Estimates, from a fitted model

Columns: ML-estimated heat conductivity [W/(m K)]; ML-estimated Debye temperature [K]
BeSiSb2 | 38 335
AlSe | 14 243
Hf2GeS | 18 321
Bi1 Cl2 Cu1 O1 | 0.79 213
Zr₀.₈₄Y₀.₁₆O₁.₉₂₆ | 2.1 548
Ca₄Er₀.₉Gd₀.₁B₃O₁₀ | 2.2 502
H2 N4 O12 Sr1 | 1.3 275
cubic Mg8 Si1 Sn3 (Fm3̄m) | 3.7 385
LiY₀.₂₇Lu₀.₇₃F₄ | 3.8 372
Ag3 Bi2 Br12 I6 La3 | 0.26 128
orthorhombic Ag2 In1 S3 (P2₁2₁2₁) | 0.69 193
As1 Fe1 S3 | 3.1 265
Cd₀.₅Be₀.₅Te | 3.4 216
In6 Mo1 Se12 Sn1 | 0.75 179
KAg5Te3 | 0.21 137
Bi1 Li1 Te2 | 0.70 175